Rough figures, taken from calculations and perturbed at random

At the approximate HSE06 level, the N_O substitutional defect and one F atom in place of a host O atom side by side in monoclinic HfO2 (remark: F_O–N_O(+6) may not be converged; the host may rearrange around N_O(+6); N_O(+6) may not be converged) shows a binding energy (positive if they attract) (Fermi level at the host's own trapped hole's level) of -1.44 eV.